1. ScZr₂N₂ [Immm]: ML-r2SCAN shear modulus 107 GPa